These calculated values have been blurred a little, so none is exact.

The metastable transition level below conduction band (+1/0) for the As_Ge-H_i associate in tetragonal GeO2, according to approximate HSE06, is about 0.87 eV.
For the H_i defect in rutile TiO2 (No. 136) (remark: sensitive to the host's soft mode), we find the approximate HSE06 transition level above valence band (+1/0) to be about 3.29 eV.
Evaluating the binding energy (positive if they attract) (between neutral defects) for S on C's site next to Sn on C's site in C (Fd-3m) (remark: S_C–Sn_C(0) has rearranged away from the named sites; the host may rearrange around S_C–Sn_C(0); S_C–Sn_C(0) may not be converged) with approximate HSE06 gives about -0.09 eV.
The approximate HSE06 result for the binding energy (positive if they attract) (Fermi level at the conduction band's bottom) of interstitial H next to interstitial H in diamond-cubic Ge (Fd-3m) is 1.3 eV.
Applied to Se substituting for As or P at the In0.5Ga0.5P/GaAs(001) interface (2D concentration of 1.56×10¹⁴ atoms per cm²), approximate r²SCAN gives the segregation energy (from the interior of GaAs) as -0.2 eV.
The value we adopt for the approximate r²SCAN activation energy of diffusion of the vanadium–vacancy pair moving on the nickel sublattice in Ni is 2.51 eV.
Method: approximate r2SCAN with HSE06 band edges; property: hole barrier; structure: Ru on diamond(110) (remark: this method failed its lab check); value: about 1.5 eV.
